These calculated values have been blurred a little, so none is exact

- monoclinic HfO2 in P21/c, Sr on Hf's site next to Ta on Hf's site: approximate HSE06 pair binding energy (positive = bound) for $\mathrm{Sr_{Hf}}$ (q = -2) + $\mathrm{Ta_{Hf}}$ (q = -1) → ($\mathrm{Sr_{Hf}}$-$\mathrm{Ta_{Hf}}$) (q = -3) -0.04 eV